At the ML-r²SCAN level, hexagonal Mg3NbIr2Rh3 [P-62m, hexagonal] shows an energy of the lowest plasmon mode of 15 eV.
At the ML-r²SCAN level, Ac2MgCoO6 [P-1] shows a Curie–Weiss temperature of -24 K.
According to ML-r²SCAN with HSE06 band edges, a zirconium-on-praseodymium substitution in triclinic Pr5Si2O8(SeO3)3F [P-1, triclinic] (in the growth that favours it most) (remark: further charges may be stable) has a formation energy (charge -1, Fermi level at VBM) of 6.0 eV.
According to ML-r²SCAN+U and HSE06, La9In3SiSeO19 [P-1] has a total infrared intensity of 27080 km/mol.
According to ML-r²SCAN, tetragonal Gd6Mn5Zn22Ag3 [P4/mmm, tetragonal] has a volume magnetization μ_0M of 0.01 T.
According to ML-r²SCAN, SrNa2GeSe4 [Ama2] has a m_pol (holes) of 2.0 mₑ.
At the ML-r²SCAN level, tetragonal Mg2Ga9Sn [P4/mmm, tetragonal] shows a reflectance at a wavelength of 550 nm of 91 %.
According to ML-r²SCAN, tetragonal BaIr4Cu4 [P42/nmc, tetragonal] has a SOC-corrected formation energy of 0.0 eV per atom.
According to ML-r²SCAN+rVV10, monoclinic Rb2NiIO6 [C2/m, monoclinic] has a theoretical density of 4.7 g/cm^3.
According to ML-HSE, orthorhombic Sr2MnN3 [Cmce, orthorhombic] has a predicted minimum direct band gap of 1.6 eV.
At the ML-r²SCAN level, tetragonal La2Pt4AgGa3 [P-4m2, tetragonal] shows an interband contribution to ε_2 at 1.5 eV of 20.
According to ML-r²SCAN, tetragonal Sc3RhPd [P4/mmm, tetragonal] has a CIELAB lightness L* of 72.
At the ML-HSE level, tetragonal Na2CN2 (disodium cyanamide) [I4/mmm, tetragonal] shows a volume per atom of 14 Å3/atom.
At the ML-r²SCAN shifted to the HSE06 gap level, rhombohedral LaAu3F12 [R-3c, rhombohedral] shows a birefringence (λ = 589 nm) of 0.14.
According to ML-r²SCAN, hexagonal Ca3AgAl3Si2 [P-62m, hexagonal] has a Poisson's ratio of 0.18.
According to ML-r²SCAN+rVV10, monoclinic Ca2ZrTe4 [P21/m, monoclinic] has a band-gap shift per unit pressure of -105 meV/GPa.
According to ML-r²SCAN+rVV10, orthorhombic SrSnSeS [Pmm2, orthorhombic] has a C66 of 24 GPa.
According to ML-r²SCAN, tetragonal ScAuZn2Ga [I4mm, tetragonal] has a volume-normalized absorption cross section of a small nanosphere in water (400–700 nm) of 16 μm²/μm³.
At the ML-r²SCAN level, tetragonal Mn4Mo2Pd9Pt9 [P4/nmm, tetragonal] shows a mean acoustic wave velocity of 2.7 km s⁻¹.
At the ML-r²SCAN level, tetragonal Sr2ScO4 [I4/mmm, tetragonal] shows a specific heat capacity at constant volume c_V (T = 298 K) of 0.53 J/(g K).
According to ML-r²SCAN+rVV10, rhombohedral InSnSe [R-3m, rhombohedral] has a best-axis ρλ of 142 ×10⁻¹⁶ Ω m².
At the ML-r²SCAN level, tetragonal LaPtNi3 [I4mm, tetragonal] shows a C44 of 53 GPa.
According to ML-r²SCAN, orthorhombic NaSbTe2 [Cmce, orthorhombic] has an electronic dipole polarizability of 25 Å³ per formula unit.
At the ML-r²SCAN shifted to the HSE06 gap level, Ca7Ge2TaN9 [P21/m] shows a birefringence Δn at long wavelengths of 0.06.
At the ML-r²SCAN shifted to the HSE06 gap + SOC level, orthorhombic Sc2TiO5 [Amm2, orthorhombic] shows a real part of the complex refractive index at 589 nm of 2.1.
At the ML-r²SCAN level, rhombohedral CaSbPd2Au [R-3m, rhombohedral] shows an interband contribution to ε_2 at 0.5 eV of 48.
According to ML-r²SCAN, cubic Ta6PtBa [Pm-3, cubic] has a T_Debye of 244 K.
At the ML-r²SCAN+rVV10 level, PtSnS4 [C2/m] shows a ⟨ω_ph⟩ of 236 1/cm.
At the ML-r²SCAN level, LaPt3AuBe [P6/mmm] shows a C11 of 249 GPa.
According to ML-r²SCAN, tetragonal Ta2WCo9 [P4/mmm, tetragonal] has a DOS spin polarization at E_F of -82 %.
At the ML-r²SCAN+rVV10 level, triclinic AcAsSe2S2 [P-1, triclinic] shows a C12 of 17 GPa.
At the ML-r²SCAN with HSE06 band edges level, the Ru/SiGe(001) interface (remark: this method failed a lab check) shows a p-type Schottky barrier height of 0.3 eV.